Estimated by a model fitted to DFT

ML-r2SCAN+rVV10 gives P42/mnm TaO2(110) on Pm-3m SrZrO3(110) (remark: this method failed a lab check: work of separation) a work per unit area to separate the interface into two free surfaces of 1.36 J m-2.

ML-r2SCAN+rVV10 gives the MnPt(001) (P4/mmm)/GaAs(100) (F-43m) interface (remark: this method failed a lab check: work of separation) a work per unit area to separate the interface into two free surfaces of 2.55 J m-2.

ML-r2SCAN+rVV10 predicts that the HfRu(110) (Pm-3m)/SiC(110) (F-43m) interface (remark: this method failed a lab check: work of separation) has a work per unit area to separate the interface into two free surfaces of 4.81 J m-2.

ML-r2SCAN+rVV10 gives P-3m1 PtSe2(0001) on P63/mmc GaSe(0001) (remark: this method failed a lab check: work of separation) a work per unit area to separate the interface into two free surfaces of 0.33 J m-2.